About these data: all values are estimated by a machine-learned model of the named method and are neither calculated nor measured. Some random noise has been added.

Applied to interstitial Mo at the interface that SiGe(110) forms with TiSi (FeB type) (remark: an idealized interface), ML-r2SCAN gives the best-site segregation energy (interface minus semiconductor interior) as -2.44 eV.
Within ML-r2SCAN, the segregation energy (minimum dopant energy over interface sites minus its energy within the semiconductor) for a single Bi atom replacing Ge in the interfacial region of LaGe/Ge(110) (remark: an idealized interface) comes to about -1.9 eV.
Note on a substitutional N atom at the NbGe2/Ge(110) interface (remark: an idealized interface): segregation energy (final minus initial energy as the dopant leaves the semiconductor interior for the best interface site) with ML-r2SCAN is -1.89 eV.
In ML-r2SCAN, the dopant segregation energy associated with interstitial S where amorphous HfO2 meets Si3Ge(001) (remark: an idealized interface; a learned potential made the glass) is about -1.83 eV.
For the dopant segregation energy for As occupying one Ge site sitting between the VGe2 film and the Ge(110) surface (remark: an idealized interface), the ML-r2SCAN value is -1.46 eV.
Applied to an interstitial Nb atom at an interface site in the Re/Si(111) stack (remark: an idealized interface), ML-r2SCAN gives the bulk-to-interface transfer energy (dopant energy at the best interface site minus that in the semiconductor) as -1.3 eV.
